Rough figures, taken from calculations and perturbed at random

approximate HSE06 predicts that a Zr_Y substitution paired with zirconium in place of one yttrium atom in cubic Y2O3 has a binding energy of the complex formed via Zr_Y(-1) + Zr_Y(0) → Zr_Y–Zr_Y(-1) of 0.31 eV.
approximate HSE06 gives B occupying one Si site and B on the Si sublattice on neighbouring sites in β-Si3N4 (P63/m) a binding energy (positive if they attract) (B_Si(-1) + B_Si(0) → B_Si–B_Si(-1)) of 0.5 eV.
approximate HSE06 predicts that Mo on In's site next to interstitial F in bixbyite In2O3 (remark: Mo_In–F_i(+2) is lower with its parts further apart; F_i can rearrange into a lower defect) has a complex binding energy, Mo_In(+3) + F_i(-1) → Mo_In–F_i(+2) of 1.15 eV.
approximate HSE06 predicts that a fluorine atom occupying an oxygen site paired with a Mg_Hf substitution in monoclinic HfO2 (P21/c) has a binding energy (positive if they attract) (F_O(+1) + Mg_Hf(-2) → F_O–Mg_Hf(-1)) of 0.61 eV.
approximate HSE06 gives a nearest-neighbor pair of the gallium vacancy and zinc in place of one gallium atom in crystalline InGaZnO4, with Ga and Zn ordered in rows (remark: the host may rearrange around Zn_Ga–v_Ga(-1); the host may rearrange around v_Ga(0); v_Ga can rearrange into a lower defect) a fixed-charge binding energy (q = -1) of 0.23 eV.
approximate HSE06 gives a nearest-neighbor pair of tin on the gallium site and lithium in place of one gallium atom in beta-Ga2O3 (C2/m) a neutral binding energy of 3.1 eV.
approximate HSE06 gives a complex of substitutional Hf on the La sublattice and a missing La atom in hexagonal La2O3 (P-3m1) (remark: a level of Hf_La(0) may be missing; the host may rearrange around v_La(0)) a binding energy of the neutral pair of 4.64 eV.
approximate HSE06 predicts that the nearest-neighbour pair of one Ge atom in place of a host Zr atom and O at an interstitial site in monoclinic ZrO2 has a pair binding energy at total charge -2 of 0.39 eV.
approximate HSE06 gives a complex of F at an O site and F on the O site in rutile TiO2 (remark: sensitive to the host's soft mode) an energy gain upon F_O(+1) + F_O(+1) → F_O–F_O(+2) of 0.35 eV.
approximate HSE06 predicts that the Cl_O-F_O complex in alpha-Al2O3 (remark: a lower state of Cl_O–F_O(+3) may be missing) has a fixed-charge binding energy (q = +3) of 0.37 eV.
approximate HSE06 gives one In atom in place of a host Ga atom and N substituting for As on neighbouring sites in ZB GaAs a complex binding energy with E_F at mid-gap of -0.37 eV.
approximate HSE06 predicts that the O_S-Se_S pair in 2H-MoS2 has an equilibrium binding energy at mid-gap of 0.3 eV.